Estimates from a network trained on simulations for known or invented materials:

## monolayer MoSSe (S side down) on Mg(0001)
ML-r2SCAN+rVV10 with HSE06 band edges results
remark: this method failed a lab check
n-type Schottky barrier: 0.30 eV